# Surrogate-model predictions

With ML-r2SCAN+rVV10, we obtain for Ge2P2S6 [R-3, rhombohedral] a ΔEf of -0.24 eV/atom. Calculations on Ta10Co3Cu2B3 (tantalum cobalt copper boride) [P3m1, trigonal] with ML-DFT (r2SCAN) yield a ΔEf of -0.28 eV/atom. Calculations on Ce4Cd6Cu7NiO23 [P2/m, monoclinic] with ML-r2SCAN+U yield a shear modulus μ of 53 GPa. Calculations on BaCu2Ge2O7 [Pnma, orthorhombic] with ML-DFT (r2SCAN) yield an ε∞ of 3.80. With ML-r2SCAN+rVV10 with HSE06 band edges, we obtain for the cubic CdTe(100)/cubic SrZrO3(100) heterojunction a VBO (CdTe relative to SrZrO3) of 1.93 eV. Calculations on SrCd3S4 (strontium cadmium sulfide) [R3, rhombohedral] with ML-r2SCAN+rVV10 yield an estimated electronic band gap of 1.93 eV. With ML-r2SCAN+rVV10 with HSE06 band edges, we obtain for the rhombohedral Ba3V2O8(01-12)/orthorhombic Rb2PtS2(001) heterojunction a VBO (Ba3V2O8 relative to Rb2PtS2) of -3.55 eV. With ML-r2SCAN with HSE06 band edges, we obtain for a Br substitutional on S (BrS) in spinel MgSc2S4 (remark: further charges may be stable) a trap level Et − Ev (+/0) of 2.57 eV. Calculations on Pt(111) on Ti-ended Ti2SC(0001) (211 MAX structure) with ML-r2SCAN+rVV10 (remark: this method failed a lab check) yield a work of interfacial separation per unit area of 5.92 J/m^2. With ML-DFT (r2SCAN), we obtain for the (013) surface of Ti6Pd5Au [Immm] a surface energy of 1.82 J/m^2. Calculations on a neutral O vacancy (VO) in Mg3Be3Te2O12 [Fmm2, orthorhombic] (oxygen-rich environment) with ML-hybrid DFT (HSE06) yield a formation energy E_f of 2.77 eV. With ML-r2SCAN with HSE06 band edges, we obtain for a La antisite on the P site (LaP) in LaMg3P3 (lanthanum magnesium phosphide) [P6_3/mmc, hexagonal] (remark: further charges may be stable) a trap level Et − Ev (+/0) of 1.20 eV.